This document contains no calculations or measurements, only machine-learned estimates of what each named method would give. Some random noise has been added.

The surrogate HSE06 number for the interstitial detachment energy (cost of moving the added interstitial far from the cluster, all species neutral) of interstitial Cl trapped by a vacant site bordered by four Be in substitutional positions in silicon is 5.8 eV.
We report the surrogate HSE06 neutral-pair binding energy (positive when the pair is more stable than its separate neutral parts) for the nearest-neighbour configuration of substitutional Ca on the Si site and vanadium on a host lattice site in silicon as 3.1 eV.
The value we adopt for the surrogate HSE06 neutral-state binding energy of the Na_i defect with a single As atom replacing Si as its nearest neighbour in SiGe (F-43m) is 0.67 eV.
For a single Ru atom replacing Ge directly beside the S_i defect in SiGe (F-43m), the neutral binding energy (referenced to the two isolated neutral defects, positive if pairing is favoured) at the surrogate HSE06 level of theory is 1.4 eV.
Estimated attachment energy (one extra neutral interstitial joining a neutral cluster, positive if bound) for the Se3V cluster in Si with interstitial S attached (surrogate HSE06): 2.0 eV.
The interstitial detachment energy (cost of moving the added interstitial far from the cluster, all species neutral) for the Nb_i defect added to the P4V cluster in germanium, according to surrogate HSE06, is 3.02 eV.
Surrogate HSE06 | germanium containing a substitutional Pd atom and an interstitial H atom as nearest neighbours | pair stabilization energy (energy saved by combining two neutral defects into a neutral complex) | 2.1 eV
Estimated binding energy (neutral pair relative to its separate neutral parts, positive if bound) for N at a site normally held by Ge directly beside Be substituting for Ge in germanium (surrogate HSE06): about 1.1 eV.
For the capture energy (drop in energy on adding one neutral interstitial to the neutral cluster) for a vacant site bordered by four Zn in substitutional positions in Ge with the Au interstitial attached, the surrogate HSE06 value is about 4.10 eV.
For a vacant site bordered by three Zn and one As in substitutional positions in Ge (Fd-3m) (remark: all defects neutral), we find the surrogate HSE06 total binding energy to be 4.5 eV.
With exchange and correlation described by surrogate HSE06, the association energy (energy released on pairing, with all species neutral) for the Se-on-Si substitution adjacent to an extra Au atom between lattice sites in SiGe (F-43m) is about 1.64 eV.
Method: surrogate HSE06; property: incremental binding energy (separate cluster and interstitial minus the combined complex, all neutral); structure: the defect in germanium made by adding one Ag atom in an interstitial position to a cluster of one Te substituted next to a vacancy; value: 3.32 eV.
